Surrogate-model predictions for materials that may not exist (not simulated directly):

With ML-r2SCAN, we obtain for Sc4Sb2TeO (P212121) a reflectivity at 450 nm of 37 %. Calculations on NiAs2S4 (P-3m1) with ML-r²SCAN+rVV10 yield a vibrational free energy at 1000 K of -345 meV per atom. With ML-r2SCAN, we obtain for Hf2Ge2Al (Cmmm) a mean imaginary dielectric constant ε₂ due to interband transitions at wavelengths of 800 to 2500 nm of 37. With ML-r²SCAN+rVV10 and r²SCAN, we obtain for Bi2ZnSrBa (Cmc21) a maximum d33 over all directions of 43 pC/N.